Estimates for ideal, clean interfaces

Calculations on InSe(0001) (P-6m2)/AlP(111)A with ML-estimated r²SCAN+rVV10 yield an ideal work of separation (W_sep) of 0.4 J m⁻².

With ML-estimated r²SCAN+rVV10, we obtain for Zr2InN(0001)/KYS2(10-14) (remark: this method failed a lab check: work of separation) an ideal work of separation (W_sep) of 1.2 J m⁻².

Calculations on BaTe(100)/GaGeTe(0001) with ML-estimated r²SCAN+rVV10 yield an ideal work of separation (W_sep) of 0.3 J m⁻².

With ML-estimated r²SCAN+rVV10, we obtain for Pm-3m Ti3InN(111) on P4/mbm V3B2(110) an ideal work of separation (W_sep) of 4.9 J m⁻².

With ML-estimated r²SCAN+rVV10, we obtain for Mo2C(010)/B6O(10-11) (remark: this method failed a lab check: work of separation) an ideal work of separation (W_sep) of 4.4 J m⁻².

Calculations on V5Si3(110)/Nb4O5(100) with ML-estimated r²SCAN+rVV10 yield an ideal work of separation (W_sep) of 4.1 J m⁻².

Calculations on NiSb(10-10)/Ca3BN3(110) with ML-estimated r²SCAN+rVV10 (remark: this method failed a lab check: work of separation) yield an ideal work of separation (W_sep) of 1.2 J m⁻².

Calculations on Nb5Se4(110)/TbHg(100) with ML-estimated r²SCAN+rVV10 yield an ideal work of separation (W_sep) of 2 J m⁻².

With ML-estimated r²SCAN+rVV10, we obtain for P63/mmc NiAs(10-10) on I4/mmm Sr2TiO4(110) (remark: this method failed a lab check: work of separation) an ideal work of separation (W_sep) of 0.5 J m⁻².

With ML-estimated r²SCAN+rVV10, we obtain for P63/mmc Ta2GaC(0001) on Im-3m Na(110) an ideal work of separation (W_sep) of 1.6 J m⁻².

Calculations on Cu3Au(111) on C(111) (diamond structure) with ML-estimated r²SCAN+rVV10 (remark: this method failed its lab check) yield a separation work of 1.3 J m⁻².

With ML-estimated r²SCAN+rVV10, we obtain for Pmmn TaNi3(001) on P6/mmm ThNi2(10-11) an ideal work of separation (W_sep) of 3.7 J m⁻².

Calculations on NbAu2(10-11)/K3Bi(10-10) with ML-estimated r²SCAN+rVV10 (remark: this method failed a lab check: work of separation) yield an ideal work of separation (W_sep) of 1.1 J m⁻².

With ML-estimated r²SCAN+rVV10, we obtain for BaSe(100)/NiF2(100) an ideal work of separation (W_sep) of 0.7 J m⁻².

Calculations on P63/mmc AuSn(0001) on Fm-3m HfN(100) with ML-estimated r²SCAN+rVV10 yield an ideal work of separation (W_sep) of 1.9 J m⁻².

Calculations on TiO(201)/LaCuOSe(100) with ML-estimated r²SCAN+rVV10 (remark: this method failed a lab check: work of separation) yield an ideal work of separation (W_sep) of 2 J m⁻².